# Machine-learning estimates for materials that may not exist

crystal; method; remark; barrier height for electrons going from the first layer to the second layer [eV]
junction between Si1−xGex (x = 0.15625) and ZnS0.5Se0.3125Te0.1875 on Si0.375Ge0.625(001); ML-HSE06 with spin–orbit coupling; this method failed a lab check; 0.5
junction between InAs1−xPx (x = 0.625) and InxAl1−xAs (x = 0.25) on Zn0.5625Mg0.4375Se(001); ML-HSE06 with spin–orbit coupling; this method failed a lab check; 0.7
junction between AlxGa1−xSb (x = 0.9375) and In0.5Ga0.5As0.375Sb0.625 on InAs(110); ML-HSE06 with spin–orbit coupling; this method failed a lab check; -0.8
AlN/AlSb on Al0.25Ga0.75N(0001); ML-HSE06 with spin–orbit coupling; this method failed a lab check; -1.0
GaSb/GaAs0.0625Sb0.9375 on AlSb(001); ML-HSE06 with spin–orbit coupling; this method failed a lab check; -0.1
junction between InxGa1−xP (x = 0.75) and GaAs1−xSbx (x = 0.125) on GaAs(001); ML-HSE06 with spin–orbit coupling; this method failed a lab check; 0.0
junction between In0.375Al0.5Ga0.125Sb and In0.375Al0.625As0.875Sb0.125 on InP(001); ML-HSE06 with spin–orbit coupling; this method failed a lab check; -0.2
junction between InxGa1−xP (x = 0.125) and In0.3125Al0.6875As0.375P0.625 on GaAs0.1875P0.8125(001); ML-HSE06 with spin–orbit coupling; this method failed a lab check; -0.4
junction between AlxGa1−xN (x = 0.125) and In0.125Al0.5625Ga0.3125N on In0.25Al0.125Ga0.625N(0001); ML-HSE06 with spin–orbit coupling; this method failed a lab check; 0.2
junction between InxAl1−xAs (x = 0.4375) and In0.3125Al0.6875As0.9375P0.0625 on GaAs(110); ML-HSE06 with spin–orbit coupling; this method failed a lab check; 0.0
junction between In0.3125Ga0.6875As0.75Sb0.25 and In0.25Al0.6875Ga0.0625As on In0.375Al0.625As(001); ML-HSE06 with spin–orbit coupling; this method failed a lab check; 0.6
Si0.0625Ge0.84375Sn0.09375/In0.125Ga0.875As0.75P0.25 on Ge(110); ML-HSE06 with spin–orbit coupling; this method failed a lab check; 0.1